Formula, Functional, Remark, Electron barrier [eV]
PtGe/3C-SiC (110), ML-r2SCAN with HSE06 band edges, this method failed a lab check, 0.67